# Estimates from a network trained on simulations for materials that may not exist

- cubic Be2FeSi in F-43m, #216, (311) face: ML-DFT (r2SCAN) γ_surf 1.3 J m-2
- Mo, single platinum impurity atom: ML-DFT (r2SCAN) heat of solution with respect to the pure elemental solute 0.3 eV